Estimates, from a fitted model

The ML-estimated volume per atom of ZnCu1.34Ag0.66GeSe4 takes the value 22.2 Å³ per atom.
Moreover, CuEr2RbO4 has an ML-estimated indentation hardness of 2.8 GPa.